Values estimated by a neural network for known or invented materials (not simulated directly)

intermetallic Pd5Zn (space group P-62m) by ML-DFT (r2SCAN) => interband ε2 (3 eV) 11